Machine-learning estimates (not first-principles results)

Task: estimate the ML-DFT (r2SCAN) result for tetragonal Cu$_{4}$SrSi$_{4}$ in I4/m.
Answer: N(E$_{F}$) 0.15 per eV per atom

Q: What does ML-DFT (r2SCAN) give for monoclinic PtCu$_{7}$CoV$_{16}$Ta$_{7}$ in Cc?
A: The N(E$_{F}$) is 0.9 per eV per atom.